Properties predicted by machine learning for real and hypothetical materials (not simulated directly):

Calculations on a Ge0.5Si0.5O1.22N0.52/Ge gate stack with ML-r2SCAN with hybrid band edges (remark: a learned potential made the glass; this method failed a lab check) yield a conduction band offset (Ge0.5Si0.5O1.22N0.52 relative to Ge) of 2.34 eV.

Calculations on BiCo2CsF12V (P-1, triclinic) with ML-r2SCAN+U (remark: without LO-TO splitting) yield a highest-frequency Γ mode without LO–TO splitting of 570 1/cm.

Calculations on Be in Cu at 800 K with ML-r2SCAN yield a grain boundary segregation free energy of -0.40 eV.

With ML-r2SCAN, we obtain for HfSiO4 with a crystalline Be overlayer, with 2 O/nm² at the interface (remark: a learned potential made the glass) a work of separation W_sep without relaxation of 1.77 J m-2.